A fitted model's guesses:

ML-r²SCAN+rVV10 with HSE06 band edges predicts that cubic BN(110) on a tetragonal SrO<sub>2</sub>(001) substrate has a valence band offset of BN with respect to SrO<sub>2</sub> of -1.61 eV.
ML-r²SCAN+rVV10 with HSE06 band edges predicts that Pca21 CoAsS(010) on I-4 ZnAl2Te4(100) has a valence band offset of CoAsS with respect to ZnAl<sub>2</sub>Te<sub>4</sub> of -0.04 eV.
ML-r²SCAN+rVV10 with HSE06 band edges predicts that I-42m Cu2ZnGeSe4(001) on I41/amd TbVO4(110) (remark: 4f levels left out) has a valence band offset of Cu<sub>2</sub>ZnGeSe<sub>4</sub> with respect to TbVO<sub>4</sub> of 3.77 eV.
ML-r²SCAN+rVV10 with HSE06 band edges predicts that monoclinic HgCdO<sub>2</sub>(100) on an orthorhombic BaTiO<sub>3</sub>(010) substrate has a valence band offset of HgCdO<sub>2</sub> with respect to BaTiO<sub>3</sub> of 0.45 eV.
ML-r²SCAN+rVV10 with HSE06 band edges gives orthorhombic SrCO<sub>3</sub>(101) on a rhombohedral RbHoO<sub>2</sub>(10-14) substrate (remark: 4f levels left out) a valence band offset of SrCO<sub>3</sub> with respect to RbHoO<sub>2</sub> of -1.44 eV.
ML-r²SCAN+rVV10 with HSE06 band edges gives cubic CuBr(111)A on a trigonal La<sub>2</sub>O<sub>2</sub>S(0001) substrate a valence band offset of CuBr with respect to La<sub>2</sub>O<sub>2</sub>S of 1.12 eV.
ML-r²SCAN+rVV10 with HSE06 band edges predicts that hexagonal WS<sub>2</sub>(0001) on a hexagonal BeO(10-10) substrate has a valence band offset of WS<sub>2</sub> with respect to BeO of 2.99 eV.
ML-r²SCAN+rVV10 with HSE06 band edges gives orthorhombic BaAu<sub>2</sub>P<sub>4</sub>(111) on a cubic InSb(110) substrate a valence band offset of BaAu<sub>2</sub>P<sub>4</sub> with respect to InSb of -0.20 eV.
ML-r²SCAN+rVV10 with HSE06 band edges predicts that hexagonal CdSe(10-10) on a tetragonal CuInSe<sub>2</sub>(110) substrate has a valence band offset of CdSe with respect to CuInSe<sub>2</sub> of -0.66 eV.
ML-r²SCAN+rVV10 with HSE06 band edges gives orthorhombic Ca<sub>3</sub>VN<sub>3</sub>(010) on a cubic Ge(111) substrate a valence band offset of Ca<sub>3</sub>VN<sub>3</sub> with respect to Ge of -0.95 eV.
ML-r²SCAN+rVV10 with HSE06 band edges predicts that cubic K<sub>2</sub>SnCl<sub>6</sub>(100) on a hexagonal WSe<sub>2</sub>(0001) substrate has a valence band offset of K<sub>2</sub>SnCl<sub>6</sub> with respect to WSe<sub>2</sub> of -2.03 eV.
ML-r²SCAN+rVV10 with HSE06 band edges predicts that Cmce BaSiN2(010) on Pm-3m SrTiO3(100) has a valence band offset of BaSiN<sub>2</sub> with respect to SrTiO<sub>3</sub> of 2.33 eV.
ML-r²SCAN+rVV10 with HSE06 band edges gives cubic LiZnP(110) on an orthorhombic ScAlO<sub>3</sub>(110) substrate a valence band offset of LiZnP with respect to ScAlO<sub>3</sub> of 3.56 eV.
ML-r²SCAN+rVV10 with HSE06 band edges gives rhombohedral B(10-11) on a tetragonal HfSiO<sub>4</sub>(100) substrate a valence band offset of B with respect to HfSiO<sub>4</sub> of 4.77 eV.
ML-r²SCAN+rVV10 with HSE06 band edges gives cubic KMgF<sub>3</sub>(100) on a cubic CdTe(100) substrate a valence band offset of KMgF<sub>3</sub> with respect to CdTe of -4.76 eV.
ML-r²SCAN+rVV10 with HSE06 band edges gives tetragonal PrSF(001) on a monoclinic Nb<sub>2</sub>O<sub>5</sub>(001) substrate (remark: 4f levels left out) a valence band offset of PrSF with respect to Nb<sub>2</sub>O<sub>5</sub> of 1.89 eV.
ML-r²SCAN+rVV10 with HSE06 band edges gives tetragonal BaWO<sub>4</sub>(001) on a tetragonal CuGaSe<sub>2</sub>(110) substrate a valence band offset of BaWO<sub>4</sub> with respect to CuGaSe<sub>2</sub> of -3.55 eV.
ML-r²SCAN+rVV10 with HSE06 band edges predicts that trigonal La<sub>2</sub>O<sub>3</sub>(0001) on a tetragonal HfO<sub>2</sub>(100) substrate has a valence band offset of La<sub>2</sub>O<sub>3</sub> with respect to HfO<sub>2</sub> of 0.38 eV.
ML-r²SCAN+rVV10 with HSE06 band edges predicts that rhombohedral InSe(0001) on a tetragonal HfO<sub>2</sub>(001) substrate, coincidence cell 2 has a valence band offset of InSe with respect to HfO<sub>2</sub> of 3.24 eV.
ML-r²SCAN+rVV10 with HSE06 band edges predicts that cubic LaN(100) on a tetragonal Cu<sub>2</sub>ZnSnS<sub>4</sub>(001) substrate, coincidence cell 3 has a valence band offset of LaN with respect to Cu<sub>2</sub>ZnSnS<sub>4</sub> of 0.03 eV.
ML-r²SCAN+rVV10 with HSE06 band edges gives cubic KBr(100) on a tetragonal PtS(101) substrate a valence band offset of KBr with respect to PtS of -2.37 eV.
ML-r²SCAN+rVV10 with HSE06 band edges predicts that cubic MgS(100) on a hexagonal SrAgP(10-14) substrate has a valence band offset of MgS with respect to SrAgP of -2.79 eV.
ML-r²SCAN+rVV10 with HSE06 band edges gives cubic RbI(100) on a CaTiSe<sub>3</sub>(100) [P4mm] substrate a valence band offset of RbI with respect to CaTiSe<sub>3</sub> of -1.12 eV.
ML-r²SCAN+rVV10 with HSE06 band edges gives orthorhombic GdScO<sub>3</sub>(100) on a rhombohedral SbI<sub>3</sub>(0001) substrate (remark: 4f levels left out) a valence band offset of GdScO<sub>3</sub> with respect to SbI<sub>3</sub> of -0.64 eV.